These calculated values have been blurred a little, so none is exact

{"formula": "4H-SiC", "case": "pair made of a substitutional vanadium impurity at the Si site and a F interstitial", "xc": "approximate hybrid DFT (HSE06)", "Ec − ε(2+/+) [eV]": 2.46}
{"formula": "zircon, ZrSiO4", "case": "empty Zr lattice site and F occupying one O site on neighbouring sites", "xc": "approximate HSE06", "CBM-referenced depth of ε(-1/-3) [eV]": 4.72}
{"formula": "wurtzite AlN", "sg": "P63mc", "case": "substitutional Zr on the Al site and the B_Al substitutional defect on neighbouring sites", "xc": "approximate HSE06", "E_C − ε(+2/+1) [eV]": 5.41}
{"formula": "diamond cubic Si", "case": "Ga on Si's site next to interstitial C", "xc": "approximate HSE06", "remark": "the host may rearrange around Ga_Si–C_i(+1)", "+1/0 thermodynamic level below the CBM [eV]": 0.63}